ML-DFT (r2SCAN) gives GaZrCu$_{2}$O$_{4}$ (space group #164) (temperature: 300 K) an isotopically pure lattice thermal conductivity of 11 W/(m K).

ML-r2SCAN+rVV10 predicts that a Pt(110) contact to GeSe monolayer has a unrelaxed work of separation of 3.6 J/m².

ML-DFT (r2SCAN) predicts that crystalline Nb3Hf on amorphous SiO2 (remark: a learned potential made the glass; this method failed a lab check) has an effective work function of 3.8 eV.

ML-r2SCAN with HSE06 band edges gives a Se antisite on the Te site (Se$_{Te}$) in Gd$_{2}$Te$_{2}$Se (space group #166) (remark: further charges may be stable) a transition level above valence band (+1/0) of 0.0 eV.

ML-r2SCAN+rVV10 gives Rb2Cd2BrCl5 (space group Pmc21) a hole mass of 2.1 m_e.

ML-r2SCAN+rVV10 predicts that a VN(100) contact to WSi$_{2}$N$_{4}$ monolayer has a unrelaxed work of separation of 0.4 J/m².

ML-r2SCAN on a learned potential's paths gives O migration by the vacancy mechanism in BaZrWO6 (space group P-31c) (charge: -2, path: the easiest) a migration barrier of 1.1 eV.

ML-DFT (r2SCAN) predicts that 61.3Nb$_{2}$O$_{5}$–38.7ZrO$_{2}$ glass (mol%) (remark: a learned potential made the glass) has a static dielectric constant of 23.

ML-r2SCAN with hybrid band edges, after melting in r2SCAN predicts that the SiGe/a-La$_{2}$O$_{3}$ interface (remark: this method failed a lab check) has an electron barrier of 2.1 eV.

an ML model of a dielectric-dependent hybrid + SOC predicts that the NaTaO$_{3}$/BaHf$_{0.25}$Ge$_{0.75}$O$_{3}$ interface, pseudomorphic on KTaO$_{3}$(001) (remark: this method failed a lab check) has a hole barrier from the first layer into the second of -0.2 eV.

ML-hybrid DFT (HSE06) predicts that a (001)-oriented surface of Sr$_{3}$SiO (space group #62) (from the bulk band edges) has an ionization potential of 1.8 eV.

ML-hybrid DFT (HSE06) gives La at the Cd position (La$_{Cd}$) in CdCu$_{2}$GeS$_{4}$ (space group #31) (remark: further charges may be stable) a transition level above valence band (0/-1) of 1.7 eV.